MoC(101̄0)/Ca₂Si(001) | ML-r2SCAN+rVV10 with HSE06 band edges (remark: this method failed a lab check) | barrier height Φ_Bn 0.48 eV